{"formula": "CeTh3S8", "sg": "I4/mmm", "case": "at 300 K", "xc": "ML-r²SCAN+rVV10", "lattice thermal conductivity κ_L for 100 nm grains [W/mK]": 2.60}